Learned estimates of DFT results for materials that may not exist

crystal & symmetry & functional & refractive index at 589 nm for light polarized along c \\
\hline
HfGe$_3$H$_2$C$_2$O$_{10}$ & No. 92 & ML-r2SCAN+rVV10 shifted to the HSE06 gap & 1.8 \\
CoPb2V3(AsO4)6 & R3 & ML-r2SCAN+U shifted to the HSE06 gap & 2.1 \\
BaSrS$_2$ & No. 63 & ML-r2SCAN+rVV10 shifted to the HSE06 gap & 2.2 \\
Ti$_3$Ge$_2$O$_{10}$ & No. 35 & ML-r2SCAN shifted to the HSE06 gap & 2.4 \\
YMg2MnH8 & P-3m1 & ML-r2SCAN shifted to the HSE06 gap & 2.5 \\
Rb$_3$Np$_3$InAg$_3$Se$_{10}$ & No. 60 & ML-r2SCAN+rVV10 shifted to the HSE06 gap & 3.0 \\
CaCuAs & No. 62 & ML-r2SCAN shifted to the HSE06 gap & 4.5 \\
NaTaN$_2$ & No. 146 & ML-r2SCAN shifted to the HSE06 gap & 2.3 \\
Y$_4$N$_2$S$_3$ & No. 58 & ML-r2SCAN shifted to the HSE06 gap & 2.5 \\
MgAlTiS$_4$ & No. 74 & ML-r2SCAN shifted to the HSE06 gap & 2.6 \\
CaGe$_6$N$_8$ & No. 44 & ML-r2SCAN shifted to the HSE06 gap & 2.2 \\
BaBi$_2$S$_4$ & No. 63 & ML-r2SCAN shifted to the HSE06 gap+SOC & 4.0 \\